Calculated results with some random noise added

Calculations on the B-on-N substitution adjacent to B substituting for N in h-BN with approximate HSE06 yield a binding energy with the Fermi level at the conduction band's bottom of -1.06 eV.
Calculations on a complex of La on the Al sublattice and one Cl atom in place of a host O atom at nearest-neighbour separation in α-Al2O3 with approximate HSE06 yield a binding energy for E_F pinned at the valence band's top of 0.16 eV.
With approximate HSE06, we obtain for Al on Si's site next to Se on Si's site in silicon a binding energy when E_F lies at mid-gap of 1.2 eV.
With approximate HSE06, we obtain for a V_O vacancy beside a fluorine atom occupying an oxygen site in α-quartz SiO2 a binding energy (Fermi level at mid-gap) of 0.21 eV.
Calculations on a complex of substitutional F on the O site and the O monovacancy at nearest-neighbour separation in monoclinic HfO2 with approximate HSE06 yield a binding energy for F_O(0) + v_O(-2) → F_O–v_O(-2) of -0.01 eV.
With approximate r2SCAN, we obtain for Fe interstitial, q = 0 in ZnTe (zinc-blende, unpaired electrons: 2) (remark: The search reached its limit of time before it had tried every likely hop, so a lower path is likelier than usual; By HSE06's final energies the form with 4 unpaired electrons is 0.06 eV lower, but its own barrier failed a test) a rate-limiting migration barrier (in all three dimensions) of 0.4 eV.
Calculations on yttrium substituting for hafnium beside a lanthanum atom occupying a zirconium site in HfZrO4 (Pc) (an ordered alloy) with approximate HSE06 yield a binding energy (Fermi level at the conduction band's bottom) of 0.08 eV.
With approximate HSE06, we obtain for a complex of a N_O substitution and silicon at a gallium site in InGaZnO4 (P2/m) (an ordered alloy) an energy of the +3/+2 transition below the conduction band bottom of 2.3 eV.